Machine-learning estimates for real and hypothetical materials (not simulated directly).

[ML-DFT (r2SCAN)] ZrV₄Se₈ (zirconium vanadium selenide) [P6₃/mmc, no. 194]: bulk modulus B = 56 GPa
[ML-DFT (r2SCAN)] Hf₂Si/ZnTe(110) interface: interface energy = 1.0 J/m^2
[ML-r2SCAN, quasi-harmonic to first order] ZnAl₂O₄ (zinc aluminum oxide) [Fd-3m, no. 227]: r²SCAN orientation-averaged coefficient of linear thermal expansion at 300 K = 6 10⁻⁶/K
[ML-hybrid DFT (HSE06)] Ga₂ZrSe₆ (gallium zirconium selenide) [P4/nmm, no. 129]: predicted E_gap = 0.6 eV
[ML-hybrid DFT (HSE06)] Ba7B4Se13 [C2/c], (11-1) surface, from the bulk band edges: valence band maximum below the vacuum level = 5.2 eV
[ML-DFT (r2SCAN)] Ta₂Nb₅V₃O₂₅ (tantalum niobium vanadium oxide) [P1, no. 1]: κL (avg., isotopically pure, 300 K, r2SCAN-BTE) = 2.5 W/mK
[ML-hybrid DFT (HSE06)] Ga₈As₇N [F-43m, no. 216]: predicted E_gap = 0.0 eV
[ML-DFT (r2SCAN)] CaGe/H-terminated diamond(001) interface: interface energy = 0.8 J/m^2
[ML-DFT (r2SCAN)] TiMoP (titanium molybdenum phosphide) [P-62m, no. 189], neutral molybdenum vacancy, Mo-rich conditions: ΔEf = 2.3 eV
[ML-r2SCAN+rVV10 with HSE06 band edges] monolayer MoSSe (Se side down) contacted by Zr(0001) (remark: this method failed a lab check): Schottky barrier Φn = 0.7 eV
[ML-hybrid DFT (HSE06)] ordered K₀.₂₅Na₀.₇₅Tl₃Te₂ [P1, no. 1]: predicted E_gap = 1.0 eV
[ML-r2SCAN+rVV10 with HSE06 band edges] CaTe(100) [Fm-3m] covered by BaMoO₄(101) [I4₁/a]: valence-band edge of BaMoO₄ above that of CaTe = -4.1 eV
[ML-r2SCAN+rVV10 with HSE06 band edges] As₂Te₃(100) [C2/m] covered by KCl(100) [Fm-3m]: valence-band edge of KCl above that of As₂Te₃ = -2.5 eV
[ML-r2SCAN+rVV10] amorphous Si87Y13 oxynitride with 65% N (remark: a learned potential made the glass): energy of formation ΔEf = -1.8 eV per atom
[ML-r2SCAN+D3] a-Ga–Ge–Sb–Se (29 at.% Ga, 38 at.% Ge, 18 at.% Sb and 15 at.% Se) (remark: a learned potential made the glass): per-atom formation energy = -0.2 eV per atom
[ML-HSE06 with spin–orbit coupling] AlAs₀.₄₃₇₅Sb₀.₅₆₂₅/InAs₀.₅P₀.₅ interface (substrate: InAs(001)) (remark: this method failed a lab check): valence-band edge of AlAs₀.₄₃₇₅Sb₀.₅₆₂₅ above that of InAs₀.₅P₀.₅ = 0.2 eV
[ML-DFT (r2SCAN)] interface between crystalline Ir₃Ru and Al₂O₃ (remark: a learned potential made the glass): work of separation with slabs frozen at the interface geometry = 1.3 J/m^2
[ML-DFT (r2SCAN)] Ca₆In₇Si₂Rh₃O₂₈ [C2, no. 5], Ca–In antisite pair, charge: 0: formation energy of a close antisite pair = 0.5 eV
[ML-DFT (r2SCAN)] Mg14CdSrO16 [Pmmm]: ε∞ = 3.2
[ML-DFT (r2SCAN)] Ag₂HfIrO₅ (silver hafnium iridium oxide) [Pm, no. 6]: E_form = -1.5 eV per atom
[ML-DFT (r2SCAN)] PtSn/diamond(111) interface: interface energy = 4.1 J/m^2
[ML-DFT (r2SCAN)] Tm4ThN5 [I4/mmm], (112) surface: work function φ = 1.9 eV
[ML-r2SCAN+rVV10] LiAlAs₂ (lithium aluminum arsenide) [Pca2₁, no. 29], (010) surface plane: valence band maximum below the vacuum level = 4.3 eV
[ML-r2SCAN+rVV10] a-In–Se–S (33 at.% In, 56 at.% Se and 11 at.% S) (remark: a learned potential made the glass): density = 5.2 g/cm³
[ML-r2SCAN+rVV10 with HSE06 band edges] Co₂AlSi₂(11-20) [P-3m1] deposited on BaO(100) [Fm-3m] (remark: this method failed a lab check): Schottky barrier Φn = 1.1 eV
[ML-r2SCAN+rVV10] monolayer antimonene contacted by Mo(110): unrelaxed interfacial cleavage energy = 1.8 J/m^2
[ML-r2SCAN+rVV10 with HSE06 band edges] monolayer SnS₂ contacted by ZrC(100) (remark: this method failed a lab check): Schottky barrier Φn = 0.1 eV
[ML-DFT (r2SCAN)] ZrVN₂ (zirconium vanadium nitride) [P4/mmm, no. 123] (remark: without LO-TO splitting): highest Γ-point phonon frequency = 579 cm⁻¹
[ML-DFT (r2SCAN)] Al3Cd on amorphous HfO2 with 4.5 O/nm² between them (remark: a learned potential made the glass; this method failed a lab check): effective workfunction Φ_eff = 3.5 eV
[ML-r2SCAN+rVV10 with HSE06 band edges] P-3m1 CaO2H2(0001) on P63/mmc Sc2O2S(0001): valence-band edge of CaO₂H₂ above that of Sc₂O₂S = -1.6 eV
[ML-r2SCAN+rVV10 with HSE06 band edges] Pnma HfSi(110) on P21/c SrBiO3(10-1) (remark: this method failed a lab check): Schottky barrier Φn = -0.1 eV
[ML-DFT (r2SCAN)] Pd in Ta at 900 K: ΔG_seg at grain boundaries = -0.5 eV